Rough figures, taken from calculations and perturbed at random

monoclinic HfO2 (P21/c), Mg on Hf's site next to Nb on Hf's site | approximate HSE06 | binding energy for neutral pair from neutral constituents (isolated defects minus complex): 2.83 eV
α-Al₂O₃ (R3̄c, No. 167), vacancy–N defect pair (V_Al–N_O) | approximate HSE06 (remark: N_O–v_Al can rearrange into a lower defect) | charge-state transition level (1-/3-) referenced to the VBM: 3.12 eV